## Sc4SrBiAl2 (No. 166)
ML-r²SCAN results
compression modulus: 55 GPa